The (14-50) facet of CaSiAs2S6 in R-3 was studied in ML-DFT (r2SCAN), where its E_vac − E_VBM equals 5.9 eV.
Within ML-r2SCAN+U, the (110) facet of Ni2V2O7 in P4_2/n is found to have an E_vac − E_VBM of 7.7 eV.
The (01-1) facet of Na6Sr3Li2CuO8 in P-1 was studied in ML-DFT (r2SCAN), where its E_vac − E_VBM equals 2.6 eV.
The (110) surface of Y2CSiTeN4 in Cmc21 was studied in ML-DFT (r2SCAN), where its E_vac − E_VBM equals 5.1 eV.